# Machine-learning estimates for materials that may not exist

Task: estimate the ML-r2SCAN result for a-Si27.2Mg8.9Sc4.5O38N21.4 (remark: a learned potential made the glass).
Answer: estimated electronic band gap taking tail states into account 3.17 eV

Task: estimate the ML-HSE06 result for amorphous gallium-germanium-silicon-tellurium-selenium (20 at.% Ga, 25 at.% Ge, 10 at.% Si, 37 at.% Te and 8 at.% Se) (remark: a learned potential made the glass).
Answer: estimated E_g (without band tails) 1.61 eV

Q: What does ML-r2SCAN+D3 give for amorphous antimony-tellurium (27 at.% Sb and 73 at.% Te) (remark: a learned potential made the glass)?
A: The estimated E_g (without band tails) is 0.85 eV.

Q: What does ML-HSE06 give for amorphous Si92La5Ta3 oxynitride with 18% N (remark: a learned potential made the glass)?
A: The estimated electronic band gap taking tail states into account is 4.42 eV.

Task: estimate the ML-r2SCAN result for amorphous Al43Y29Si19Sr9 oxide (remark: a learned potential made the glass).
Answer: estimated electronic band gap taking tail states into account 4.36 eV

Q: What does ML-HSE06 give for a-Si31.2Mg6.4O50N12.5 (remark: a learned potential made the glass)?
A: The estimated electronic band gap taking tail states into account is 4.74 eV.

Q: What does ML-r2SCAN give for a-Si17.5La13.4Y6.3O59N3.8 (remark: a learned potential made the glass)?
A: The estimated electronic band gap taking tail states into account is 4.00 eV.

Task: estimate the ML-r2SCAN result for amorphous As95Sr5 oxynitride with 13% N (remark: a learned potential made the glass).
Answer: estimated electronic band gap taking tail states into account 2.70 eV

Task: estimate the ML-r2SCAN+D3 result for amorphous Ag36Te13Ge7Sb44 (remark: a learned potential made the glass).
Answer: estimated E_g (without band tails) 1.30 eV

Task: estimate the ML-HSE06 result for a-Sn25.4Mg11.9O62.7 (remark: a learned potential made the glass).
Answer: estimated electronic band gap taking tail states into account 3.66 eV

Q: What does ML-r2SCAN give for a-Al17.7Ti11.2Si5.8Ta1.4O64 (remark: a learned potential made the glass)?
A: The estimated electronic band gap taking tail states into account is 3.11 eV.

Task: estimate the ML-HSE06 result for amorphous silicon-antimony-selenium (6 at.% Si, 10 at.% Sb and 84 at.% Se) (remark: a learned potential made the glass).
Answer: estimated E_g (without band tails) 1.95 eV

Q: What does ML-HSE06 give for amorphous Se18As16Ge10S29Te27 (remark: a learned potential made the glass)?
A: The estimated E_g (without band tails) is 1.95 eV.

Task: estimate the ML-HSE06 result for amorphous Si54Ti31Al15 oxynitride with 35% N (remark: a learned potential made the glass).
Answer: estimated electronic band gap taking tail states into account 3.03 eV

Q: What does ML-HSE06 give for a-Si20.3Ti15.9O46.6N17.2 (remark: a learned potential made the glass)?
A: The estimated electronic band gap taking tail states into account is 3.03 eV.

Task: estimate the ML-r2SCAN+D3 result for amorphous As15Si20Ga24S41 (remark: a learned potential made the glass).
Answer: estimated E_g (without band tails) 1.95 eV

Q: What does ML-HSE06 give for glassy GaAlYON (31.9 at.% Ga, 9.7 at.% Al, 2.7 at.% Y, 34.6 at.% O and 21.2 at.% N) (remark: a learned potential made the glass)?
A: The estimated electronic band gap taking tail states into account is 3.32 eV.

Q: What does ML-r2SCAN+D3 give for amorphous Ge31Sb15Ga7Te47 (remark: a learned potential made the glass)?
A: The estimated E_g (without band tails) is 0.99 eV.

Q: What does ML-HSE06 give for amorphous gallium-germanium-selenium-sulfur (8 at.% Ga, 5 at.% Ge, 70 at.% Se and 17 at.% S) (remark: a learned potential made the glass)?
A: The estimated E_g (without band tails) is 2.10 eV.

Task: estimate the ML-r2SCAN+D3 result for amorphous germanium-silicon-selenium (36 at.% Ge, 14 at.% Si and 50 at.% Se) (remark: a learned potential made the glass).
Answer: estimated E_g (without band tails) 1.56 eV

Task: estimate the ML-HSE06 result for a-Si18.7Y15.2Sc5.1O46.9N14 (remark: a learned potential made the glass).
Answer: estimated electronic band gap taking tail states into account 4.50 eV

Task: estimate the ML-r2SCAN+D3 result for amorphous gallium-silicon-tellurium-selenium (12 at.% Ga, 11 at.% Si, 30 at.% Te and 47 at.% Se) (remark: a learned potential made the glass).
Answer: estimated E_g (without band tails) 1.25 eV

Q: What does ML-HSE06 give for amorphous As15Sb10Te58S17 (remark: a learned potential made the glass)?
A: The estimated E_g (without band tails) is 1.35 eV.

Task: estimate the ML-r2SCAN result for a-Al21.2Sr16.5La5.6O56.7 (remark: a learned potential made the glass).
Answer: estimated electronic band gap taking tail states into account 3.78 eV

Q: What does ML-r2SCAN+D3 give for amorphous silicon-arsenic-tellurium-selenium (3 at.% Si, 19 at.% As, 16 at.% Te and 62 at.% Se) (remark: a learned potential made the glass)?
A: The estimated E_g (without band tails) is 1.42 eV.

Task: estimate the ML-r2SCAN result for a-Si23.9Y8.8Al2.5O64.8 (remark: a learned potential made the glass).
Answer: estimated electronic band gap taking tail states into account 4.74 eV

Task: estimate the ML-r2SCAN result for amorphous La76Si24 oxynitride with 40% N (remark: a learned potential made the glass).
Answer: estimated electronic band gap taking tail states into account 2.60 eV

Task: estimate the ML-r2SCAN+D3 result for amorphous gallium-arsenic-selenium-sulfur (10 at.% Ga, 16 at.% As, 51 at.% Se and 23 at.% S) (remark: a learned potential made the glass).
Answer: estimated E_g (without band tails) 1.50 eV

Task: estimate the ML-HSE06 result for a-Si25.1Al12.4O50N12.5 (remark: a learned potential made the glass).
Answer: estimated electronic band gap taking tail states into account 4.86 eV

Q: What does ML-HSE06 give for amorphous silicon-arsenic-selenium (6 at.% Si, 30 at.% As and 64 at.% Se) (remark: a learned potential made the glass)?
A: The estimated E_g (without band tails) is 2.33 eV.

Q: What does ML-r2SCAN+D3 give for amorphous As27Si16Ge12Se45 (remark: a learned potential made the glass)?
A: The estimated E_g (without band tails) is 1.70 eV.

Q: What does ML-r2SCAN give for a-Ga20.6Ta8.1La8.1O63.2 (remark: a learned potential made the glass)?
A: The estimated electronic band gap taking tail states into account is 3.83 eV.